Estimated by a model fitted to DFT

formula  method  remark  work of separation [J m⁻²]
face-centered cubic Pd(110) on a hexagonal Cd(0001) substrate  ML-predicted r2SCAN+rVV10  -  3.23
Fm-3m LaTe(100) on P63/mmc Mg(10-10)  ML-predicted r2SCAN+rVV10  -  0.84
tetragonal Zr2Si(001) on a cubic ScAl3(100) substrate  ML-predicted r2SCAN+rVV10  -  3.71
Pna21 BiInO3(100) on P3221 SiO2(10-11)  ML-predicted r2SCAN+rVV10  -  1.86
Nb(110) on WSi2(001) (molybdenum disilicide structure)  ML-predicted r2SCAN+rVV10  this method has passed no lab check, and failed one on pairs that react  4.42
tetragonal Mo5Si3(101) on a cubic YIr2(111) substrate  ML-predicted r2SCAN+rVV10  -  4.33
hexagonal NiSb(10-10) on a monoclinic Ni3Sn4(20-1) substrate  ML-predicted r2SCAN+rVV10  -  1.65
P63/mmc Ti2GaN(0001) on Cmce Bi2TeO6(110)  ML-predicted r2SCAN+rVV10  this method failed a lab check: work of separation  6.61
orthorhombic Ti9Se2(010) on a cubic SrF2(110) substrate  ML-predicted r2SCAN+rVV10  this method failed a lab check: work of separation  0.66
AlB2-type YbSi2(11-20) on a cubic Li2S(111) substrate  ML-predicted r2SCAN+rVV10  this method failed a lab check: work of separation  0.87
monoclinic TaAs2(20-1) on a rhombohedral SrCN2(11-20) substrate  ML-predicted r2SCAN+rVV10  this method failed a lab check: work of separation  0.78
cubic SrHg(110) on a cubic YPt3(100) substrate  ML-predicted r2SCAN+rVV10  -  3.1